formula & space group & theory & shear modulus [GPa] \\
\hline
BaLaTi$_{2}$O$_{5}$ & P4/mmm, No. 123 & ML-r2SCAN+U & 84 \\
V7FeCu14Ag2O32 & I41/amd & ML-DFT-r2SCAN & 42.3 \\